Surrogate-model predictions

wurtzite GaN (space group P63mc), Hf on Ga's site next to Hf on Ga's site | ML-predicted HSE06 | reaction energy gain for Hf_Ga(+1) + Hf_Ga(+1) + e⁻ → Hf_Ga–Hf_Ga(+1) -0.17 eV
monoclinic HfO2 (space group P21/c), As_Hf-C_O complex | ML-estimated HSE06 | fixed-charge binding energy for As_Hf(+1) + C_O(0) → As_Hf–C_O(+1) 2.92 eV
bixbyite In2O3, substitutional Zr on the In sublattice beside Ca in place of one In atom | ML-estimated HSE06 | stabilization energy of the pair in Ca_In(-1) + Zr_In(+1) → Ca_In–Zr_In(0) 0.54 eV
C (space group Fd-3m), Ti on C's site next to interstitial vanadium (V, which isn't a vacancy) | ML-predicted HSE06 (remark: shallow levels aren't counted) | (0/-) charge transition level below the CBM 0.84 eV
4H-SiC, substitutional Sb on the C sublattice beside B on the C site | ML-HSE06 | complex binding energy for total charge +1 0.79 eV
zinc-blende ZnS, Sr on the Zn sublattice and Ta on the Zn sublattice on neighbouring sites | surrogate HSE06 (remark: shallow levels aren't counted) | transition level above valence band (0/-1) 3.07 eV
hexagonal La2O3, nearest-neighbor pair of a Li atom at an interstitial site and C substituting for La | estimated HSE06 (remark: shallow levels aren't counted) | ε(+5/+4) referenced to the valence band edge 0.21 eV
β-Si3N4, nearest-neighbour pair of Y on the Si sublattice and the N vacancy | surrogate HSE06 (remark: shallow levels aren't counted) | -1/-2 level, VBM-referenced 3.9 eV